Machine-learning estimates, not calculations

C-type yttrium(III) oxide, complex of an iron-on-yttrium substitution and an yttrium-on-oxygen antisite by estimated HSE -> binding energy Eb (positive = bound) for Fe_Y^{0} + Y_O^{5+} → (Fe_Y–Y_O)^{5+} 1.56 eV
C (Fd-3m), Pd migration by the interstitial mechanism, diamond-cubic, charge +2 by ML-estimated r²SCAN -> migration barrier 3.3 eV
zinc-blende SiGe, complex of a tin-on-germanium substitution and a vacant germanium site, alloy in an ordered configuration by surrogate HSE -> binding energy Eb (positive = bound) for Sn_Ge^{0} + Va_Ge^{2-} → (Sn_Ge–Va_Ge)^{2-} 0.53 eV
cuprite (dicopper oxide), complex of a carbon-on-copper substitution and a magnesium-on-copper substitution by estimated HSE -> binding energy Eb (positive = bound) for C_Cu^{1+} + Mg_Cu^{1+} → (C_Cu–Mg_Cu)^{2+} 0.1 eV